Estimated by a model fitted to DFT

ThNi2(0001) [P6/mmm] with a LaZn(111) [Pm-3m] overlayer; ML-r2SCAN+rVV10; ideal work of separation (W_sep): 3.27 J m-2
CuAu(101) [P4/mmm] with a Ta4N5(100) [I4/m] overlayer; ML-r2SCAN+rVV10; ideal work of separation (W_sep): 2.18 J m-2